Estimates, from a fitted model

For each compound: ML-estimated highest phonon frequency [THz]; ML-estimated shear modulus [GPa]; ML-estimated thermal conductivity [W/(m K)]; ML-estimated melting point [K]
Pb2MgSeO6: 26 35.1 1.4 1170
AgTa(GeO3)3: 30 37.1 1.8 1468
CuF: 8.4 14.3 2.3 867
Sr2GeWO6: 24 65 3.2 1892
Ti16Ge9N6: 17 97 20 1984
Rb2NaPO4 (Pmn21, No. 31): 32 19.1 1.0 1236
Zn2As1.77P0.23O7: 32 36.7 3.2 1214
NaAg3(IrO3)2: 20 30.1 2.5 1226